Estimates from a network trained on simulations for materials that may not exist.

compound  space group  theory  formation energy [eV per atom]
Zr6BeGe2  #189  ML-DFT (PBEsol)  -0.53